Estimated by a model fitted to DFT

When Be on C's site next to F on C's site in 4H-SiC (space group P63mc) is calculated with surrogate hybrid DFT (HSE06), the complex binding energy (Be_C^{-} + F_C^{3+} ⇌ (Be_C–F_C)^{2+}, isolated defects minus complex) is 2.09 eV.

We ran ML-predicted hybrid DFT (HSE06) on a lanthanum–aluminum divacancy (V_La–V_Al) in rhombohedral LaAlO3 (space group R-3c) and found that its complex binding energy (V_Al^{+} + V_La^{-} ⇌ (V_Al–V_La)^{0}, isolated defects minus complex) is 1.35 eV.

We ran ML-estimated hybrid DFT (HSE06) on a Cu–Si defect pair (Cu_i–Si_Hf) in HfZrO4 (space group Pc) (ordered alloy) and found that its complex binding energy (Si_Hf^{+} + Cu_i^{2+} ⇌ (Si_Hf–Cu_i)^{3+}, isolated defects minus complex) is 0.81 eV.

When a Cr–Cr defect pair (Cr_i–Cr_i) in diamond cubic Si (space group Fd-3m) is calculated with ML-hybrid DFT (HSE06), the complex binding energy (Cr_i^{0} + Cr_i^{+} ⇌ (Cr_i–Cr_i)^{+}, isolated defects minus complex) is 0.83 eV.

We ran surrogate hybrid DFT (HSE06) on a Mn–Mn defect pair (Mn_Ga–Mn_Ga) in wurtzite GaN and found that its complex binding energy (Mn_Ga^{0} + Mn_Ga^{+} ⇌ (Mn_Ga–Mn_Ga)^{+}, isolated defects minus complex) is 0.55 eV.

We ran surrogate hybrid DFT (HSE06) on a Cu–C defect pair (Cu_Hf–C_O) in baddeleyite-type HfO2 and found that its complex binding energy (neutral pair from neutral constituents, isolated defects minus complex) is 7.08 eV.

We ran surrogate hybrid DFT (HSE06) on As on Sn's site next to Mo on Sn's site in rutile SnO2 (space group P42/mnm) and found that its complex binding energy (E_F at the VBM, isolated defects minus complex) is -0.46 eV.

When a Cl–Ga defect pair (Cl_i–Ga_Y) in cubic Y2O3 is calculated with ML-predicted hybrid DFT (HSE06), the complex binding energy (Ga_Y^{2-} + Cl_i^{-} ⇌ (Ga_Y–Cl_i)^{3-}, isolated defects minus complex) is 0.1 eV.